Surrogate-model predictions

Calculations on the molybdenum mononitride (10-10)/Cu3Au(100) interface with estimated r²SCAN+rVV10 yield an interface separation energy of 3.07 J/m^2. Calculations on the palladium diarsenide (110)/ruthenium aluminide (110) interface with estimated r²SCAN+rVV10 yield an interface separation energy of 2.85 J/m^2. Calculations on the zinc(0001)/lithium niobate-type lithium niobate (11−20) interface with estimated r²SCAN+rVV10 (remark: this method failed a lab check: a work of adhesion's change between two substrates) yield a work of interfacial separation per unit area of 0.51 J/m^2. Calculations on the Hf2Ge(101)/CaZnF4(001) interface with estimated r²SCAN+rVV10 (remark: this method failed a lab check: work of separation) yield an interface separation energy of 1.39 J/m^2.